Ti8ZnC4 (space group I4/m) was studied in ML-r²SCAN, where its Young's modulus equals 189 GPa.